Estimated by a model fitted to DFT

film of TbMg (110) on CaGe2O5 (10-1) by ML-r2SCAN+rVV10 (remark: this method failed a lab check: work of separation) → work of separation (WoS) 3.48 J/m2
film of Ti3AlN (110) on BiFeO3 (11-20) by ML-r2SCAN+rVV10 (remark: this method failed a lab check: work of separation) → work of separation (WoS) 4.72 J/m2
film of CdBr2 (0001) on Al4C3 (0001) by ML-r2SCAN+rVV10 → work of separation (WoS) 0.28 J/m2
film of NbIr (110) on AlAs (110) by ML-r2SCAN+rVV10 (remark: this method failed a lab check: work of separation) → work of separation (WoS) 2.69 J/m2